Estimated by a model fitted to DFT

## monoclinic HfO2 [P21/c], As on O's site next to interstitial Cu
ML-predicted HSE06 hybrid DFT results
pair binding energy (positive = bound) for neutral pair from neutral constituents: 3.66 eV

## 4H-SiC [P63mc], Cl on C's site next to O on C's site
ML-HSE06 hybrid DFT results
remark: shallow levels aren't counted
(5+/3+) transition level above the valence band: 0.49 eV